Estimated by a model fitted to DFT

1. 4H-SiC, oxygen substitutional on carbon adjacent to a titanium substitutional on carbon: ML-predicted HSE Eb (O_C (q = 0) + Ti_C (q = -1) ⇌ (O_C–Ti_C) (q = -1), positive means attraction) 1.41 eV
2. HfZrO4 (No. 7), beryllium substitutional on hafnium adjacent to a silicon substitutional on hafnium, modeled as an ordered alloy: ML-HSE Eb (Be_Hf (q = 0) + Si_Hf (q = +1) ⇌ (Be_Hf–Si_Hf) (q = +1), positive means attraction) 1.25 eV
3. anatase TiO2, molybdenum substitutional on titanium adjacent to manganese at an interstitial site: ML-predicted HSE Eb (Fermi level at the host's own trapped hole's level, positive means attraction) -2.38 eV
4. h-BN, niobium substitutional on boron adjacent to an oxygen substitutional on nitrogen: surrogate HSE Eb (Fermi energy at the valence band edge, positive means attraction) -1.58 eV
5. AlN, carbon substitutional on nitrogen adjacent to a chlorine substitutional on nitrogen: ML-HSE Eb (C_N (q = -1) + Cl_N (q = +2) ⇌ (C_N–Cl_N) (q = +1), positive means attraction) 1.23 eV
6. α-Al2O3, carbon substitutional on oxygen adjacent to a sulfur substitutional on oxygen: ML-HSE Eb (C_O (q = +2) + S_O (q = 0) ⇌ (C_O–S_O) (q = +2), positive means attraction) 1.89 eV
7. β-Ga2O3 (C2/m), Na on Ga's site next to Zn on Ga's site: ML-predicted HSE Eb (Na_Ga (q = 0) + Zn_Ga (q = -1) ⇌ (Na_Ga–Zn_Ga) (q = -1), positive means attraction) 0.46 eV
8. monoclinic HfO2 (No. 14), molybdenum substitutional on hafnium adjacent to a rhenium substitutional on hafnium: estimated HSE Eb (Mo_Hf (q = +2) + Re_Hf (q = +1) ⇌ (Mo_Hf–Re_Hf) (q = +3), positive means attraction) -0.29 eV
9. bixbyite In2O3 (No. 206), molybdenum substitutional on indium adjacent to a silicon substitutional on indium: ML-estimated HSE Eb (neutral pair from neutral constituents, positive means attraction) -0.07 eV
10. Si, arsenic on a lattice site adjacent to palladium on a lattice site: surrogate HSE Eb (As_Si (q = +1) + Pd_Si (q = -1) ⇌ (As_Si–Pd_Si) (q = 0), positive means attraction) 0.77 eV
11. baddeleyite (ZrO2), carbon substitutional on zirconium adjacent to a calcium substitutional on zirconium: ML-predicted HSE Eb (neutral pair from neutral constituents, positive means attraction) 1.53 eV
12. GaN, germanium substitutional on gallium adjacent to a titanium substitutional on gallium: estimated HSE Eb (Ge_Ga (q = +1) + Ti_Ga (q = +1) ⇌ (Ge_Ga–Ti_Ga) (q = +2), positive means attraction) -0.44 eV
13. α-quartz SiO2, copper at an interstitial site adjacent to a native oxygen interstitial: ML-predicted HSE Eb (Cu_i (q = +2) + O_i (q = 0) ⇌ (Cu_i–O_i) (q = +2), positive means attraction) 0.51 eV
14. GaAs, indium substitutional on gallium adjacent to a niobium substitutional on gallium: surrogate HSE Eb (In_Ga (q = 0) + Nb_Ga (q = +1) ⇌ (In_Ga–Nb_Ga) (q = +1), positive means attraction) 0.05 eV